Estimated by a model fitted to DFT

orthorhombic Sc2S3 (001)/γ-AgI (110) was studied in ML-predicted r2SCAN+rVV10, where its W_sep equals 0.5 J m⁻². P63/mmc V2AlC(0001) on Fm-3m RbBr(100) was studied in ML-predicted r2SCAN+rVV10 (remark: this method failed a lab check: work of separation), where its W_sep equals 0.5 J m⁻².